According to ML-r²SCAN+U and PBEsol+U, Ni$_{2}$Mn$_{3}$O$_{8}$ [Pmn2$_{1}$] has a static dielectric constant of 14.
At the ML model of the study of adsorption in HSE06 (starting from r²SCAN's structures) level, the (0001) face of Er$_{2}$Cu$_{3}$PS$_{8}$ [P3m1] shows an adsorption energy of O by HSE06 of 1.9 eV.
According to ML-r²SCAN with HSE06 band edges, $\mathrm{V_{K}}$ in K$_{2}$Li$_{14}$Pb$_{3}$O$_{14}$ [Immm] (remark: further charges may be stable) has a transition level above valence band (0/-1) of 0.9 eV.
According to ML-r²SCAN+rVV10, LiTlLaTe$_{4}$ [P4/nmm] has a bulk modulus of 38 GPa.